The ML-estimated band gap of Bi₂Cl₉K₃ is of order 3.64 electron-volts.
The ML-estimated band gap of KS₄SiSm is of order 3.25 electron-volts.